compound & space group & functional & R(650 nm) [%] \\
\hline
Sn₃Co₂Pd & P4/mmm, #123 & ML-DFT (r2SCAN) & 51.1 \\
SrCaTeZn & P4mm, #99 & ML-DFT (r2SCAN) & 38.3 \\
Zr₁₆AgGe₄Rh & Imm2, #44 & ML-DFT (r2SCAN) & 57.9 \\
Ca3CuTe2 & I4/mmm & ML-DFT (r2SCAN) & 19.3 \\
Sc6IrPd2 & Immm & ML-DFT (r2SCAN) & 55.0 \\
Y₂IrPtGa₄ & Amm2, #38 & ML-DFT (r2SCAN) & 54.0 \\
HfRh₂Zn & R-3m, #166 & ML-DFT (r2SCAN) & 53.3 \\
Sc₄O₃S₂ & C2/m, #12 & ML-r2SCAN+rVV10 & 28.5 \\
Zn₆In₃Si₄Ni₃Mo₁₀ & Cmcm, #63 & ML-DFT (r2SCAN) & 55.4 \\
PdBe₂ & P-62m, #189 & ML-DFT (r2SCAN) & 61.5 \\
RuAu₂Zn₅ & I4/mmm, #139 & ML-DFT (r2SCAN) & 52.6 \\
La₅Ga₆Sn₄Pt₅ & I-4m2, #119 & ML-DFT (r2SCAN) & 53.3 \\
Hf₂Sc₃Fe₂ & C2/m, #12 & ML-DFT (r2SCAN) & 53.0 \\
Er₂Rh₃Ge & R-3m, #166 & ML-DFT (r2SCAN) & 58.5 \\
Sr₂ZnIr₃As₄ & P-4m2, #115 & ML-DFT (r2SCAN) & 52.6 \\
SrSc₆Ga₆Pd₂Au₃ & Amm2, #38 & ML-DFT (r2SCAN) & 56.3 \\
Nd₂Nb₃V₃Fe₆Hg₄ & Pm, #6 & ML-DFT (r2SCAN) & 56.1 \\
CeMg₂Ge₂ & P4/mmm, #123 & ML-DFT (r2SCAN) & 50.5 \\
Rh₃Pt₂Ag₈ & Cmmm, #65 & ML-DFT (r2SCAN) & 65.9 \\
Y₄Pd₃Ni & R-3m, #166 & ML-DFT (r2SCAN) & 55.9 \\
MgRuAl₄ & Cmcm, #63 & ML-DFT (r2SCAN) & 59.3 \\
Y₄PbCSb & Cmcm, #63 & ML-DFT (r2SCAN) & 40.2 \\
LaFeSb & P6₃/mmc, #194 & ML-r2SCAN+rVV10 & 45.7 \\
Ba₂CaLaO₄ & P2/m, #10 & ML-DFT (r2SCAN) & 13.1 \\
ZrTaSi & Fmmm, #69 & ML-DFT (r2SCAN) & 52.3 \\
Sc6PdAl2 & P-62m & ML-DFT (r2SCAN) & 51.5 \\
SrCu₄P₃ & P4/mmm, #123 & ML-DFT (r2SCAN) & 30.7 \\
Sr₂CaPdPt₆P₂ & R-3m, #166 & ML-DFT (r2SCAN) & 57.7 \\
Hf₃AlGe₅Pd₂₃ & P2, #3 & ML-DFT (r2SCAN) & 57.6 \\
In₅Rh₄Cu & P4/mmm, #123 & ML-DFT (r2SCAN) & 55.2 \\
La₈SiP₃Se₃ & R-3m, #166 & ML-DFT (r2SCAN) & 21.2 \\
Ca2MgNi2Ga3 & Cm & ML-DFT (r2SCAN) & 56.3 \\